Output of a DFT surrogate for real and hypothetical materials (not first-principles results):

Q: What does ML-r2SCAN+rVV10 give for the ML MoSe2/Ir (111) interface?
A: The work of separation without relaxation is 1.24 J/m^2.